Predictions of a model fitted to DFT for known or invented materials:

* YCF7 in P21: ML-r²SCAN shear modulus 22 GPa